Estimated by a model fitted to DFT

- ferroelectric orthorhombic HfO2, P_O-W_Hf pair: ML-estimated HSE06 binding energy associated with P_O(-1) + W_Hf(-6) → P_O–W_Hf(-7) -0.33 eV
- 4H-SiC (P63mc), substitutional Ge on the Si site adjacent to interstitial Ni: surrogate HSE06 binding energy (attraction positive) for Ge_Si(0) + Ni_i(0) → Ge_Si–Ni_i(0) 0.08 eV